Estimates for ideal, clean interfaces

Calculations on Fm-3m Au(111) on I4/m Hf5Te4(100) with ML-estimated r2SCAN+rVV10 yield an ideal work of separation of 1.4 J/m². With ML-estimated r2SCAN+rVV10, we obtain for F-43m AgI(110) on Pnma SrSnO3(001) an ideal work of separation of 0.6 J/m². Calculations on the CaPtF6(01-12)/LaBO3(011) interface with ML-estimated r2SCAN+rVV10 yield an ideal work of separation of 0.6 J/m². Calculations on the YNi2(111)/Ta2GaC(0001) interface with ML-estimated r2SCAN+rVV10 yield an ideal work of separation of 3.6 J/m². Calculations on the HoAs(100)/CuAl(001) interface with ML-estimated r2SCAN+rVV10 yield an ideal work of separation of 1.8 J/m². With ML-estimated r2SCAN+rVV10, we obtain for the Hf5Al3N(0001)/Sr2NI(0001) interface (remark: this method failed a lab check: work of separation) an ideal work of separation of 0.6 J/m². With ML-estimated r2SCAN+rVV10, we obtain for Pt3Sn(111) on MgWO4(010) (wolframite structure) (remark: this method failed a lab check: a work of adhesion's change between two substrates) an ideal work of separation of 0.7 J/m². With ML-estimated r2SCAN+rVV10, we obtain for the FeNi3(111)/PtGeSe(100) interface (remark: this method failed a lab check: work of separation) an ideal work of separation of 2.6 J/m². Calculations on the Dy(0001)/Hf3AlN(021) interface with ML-estimated r2SCAN+rVV10 yield an ideal work of separation of 3.1 J/m². With ML-estimated r2SCAN+rVV10, we obtain for the NbC(100)/Ta3B2(110) interface an ideal work of separation of 4.1 J/m². Calculations on the Ta(110)/AlB2-type YSi2(10-11) interface with ML-estimated r2SCAN+rVV10 yield an ideal work of separation of 3.7 J/m². Calculations on Ce(001) on HfN(110) (rock salt structure) with ML-estimated r2SCAN+rVV10 (remark: this method has passed no lab check, and failed one on pairs that react) yield an ideal work of separation of 3.1 J/m². Calculations on the Mo3B2(201)/cubic SrZrO3(100) interface with ML-estimated r2SCAN+rVV10 (remark: this method failed a lab check: work of separation) yield an ideal work of separation of 1.6 J/m². With ML-estimated r2SCAN+rVV10, we obtain for the Nb3Ge(111)/PdHg(110) interface an ideal work of separation of 2.8 J/m². Calculations on the TaN(11-20) [P-62m]/TaS2(0001) interface with ML-estimated r2SCAN+rVV10 yield an ideal work of separation of 0.4 J/m². With ML-estimated r2SCAN+rVV10, we obtain for the Ti4O5(101)/RbLaO2(0001) interface (remark: this method failed a lab check: work of separation) an ideal work of separation of 0.4 J/m². Calculations on the MnIr(110)/PdGe(111) interface with ML-estimated r2SCAN+rVV10 yield an ideal work of separation of 3.4 J/m². Calculations on the Rb2SnCl6(111)/RbTmO2(0001) interface with ML-estimated r2SCAN+rVV10 yield an ideal work of separation of 0.3 J/m². Calculations on the Ta3Al2C(110)/Rb2PtCl6(110) interface with ML-estimated r2SCAN+rVV10 (remark: this method failed a lab check: work of separation) yield an ideal work of separation of 1.4 J/m². With ML-estimated r2SCAN+rVV10, we obtain for the LaCuO3(11-20)/NbRu(101) interface an ideal work of separation of 5.1 J/m². Calculations on the ZrIr3(100)/SrMg2Sb2(0001) interface with ML-estimated r2SCAN+rVV10 (remark: this method failed a lab check: work of separation) yield an ideal work of separation of 2.9 J/m². Calculations on Fd-3m PrPt2(100) on Fm-3m RbBr(100) with ML-estimated r2SCAN+rVV10 (remark: this method failed a lab check: work of separation) yield an ideal work of separation of 0.5 J/m². With ML-estimated r2SCAN+rVV10, we obtain for the TaGe2(10-10)/ScRh3(111) interface an ideal work of separation of 3.9 J/m². With ML-estimated r2SCAN+rVV10, we obtain for the Hf5Te4(110)/LaCuO3(01-12) interface an ideal work of separation of 4.9 J/m². With ML-estimated r2SCAN+rVV10, we obtain for the Re(10-10)/CoGe2(110) interface an ideal work of separation of 4.4 J/m². With ML-estimated r2SCAN+rVV10, we obtain for the Sb2O3(100)/Pb(111) interface (remark: this method failed a lab check: a work of adhesion's change between two substrates) an ideal work of separation of 0.2 J/m². Calculations on the YGe3(010)/BaMg2Sb2(0001) interface with ML-estimated r2SCAN+rVV10 (remark: this method failed a lab check: work of separation) yield an ideal work of separation of 1.3 J/m². Calculations on P42/mnm SnO2(101) on R-3 CaPdF6(11-20) with ML-estimated r2SCAN+rVV10 yield an ideal work of separation of 1.3 J/m². With ML-estimated r2SCAN+rVV10, we obtain for the AlSb(110)/CsAu(110) interface an ideal work of separation of 0.6 J/m². With ML-estimated r2SCAN+rVV10, we obtain for the δ-NbN(100)/Bi(01-15) interface an ideal work of separation of 0.9 J/m². With ML-estimated r2SCAN+rVV10, we obtain for the Pm(0001)/TaSi2(10-10) interface an ideal work of separation of 3.2 J/m². Calculations on the SmRh(100)/InP(110) interface with ML-estimated r2SCAN+rVV10 (remark: this method failed a lab check: work of separation) yield an ideal work of separation of 2.8 J/m².